Surrogate-model predictions

ML-r2SCAN+rVV10 gives hexagonal Be(10-10) on orthorhombic Te2SO7(010) (remark: this method failed a lab check: work of separation) a work of interfacial separation of 0.66 J m⁻².
ML-r2SCAN+rVV10 predicts that Cmcm Pd3S(001) on P63/mmc Ru2B3(10-12) has a work of interfacial separation of 3.28 J m⁻².